lutetium tantalum oxide (LuTaO4) [C2/c], W_{Ta}
functional: ML-r2SCAN with HSE06 band edges
remark: further charges may be stable
transition level above valence band (+1/0): 3.86 eV

ML MoSSe (Se side down) contacted by Al(110)
functional: ML-r2SCAN+rVV10 with HSE06 band edges
remark: this method failed a lab check
electron barrier: 0.59 eV